{"formula": "SnAgLu", "sg": "P63/mcm", "xc": "ML-r2SCAN", "Poisson ratio": 0.284}
{"formula": "SrPdF4", "sg": "P4/mmm", "xc": "ML-r2SCAN", "Poisson ratio": 0.335}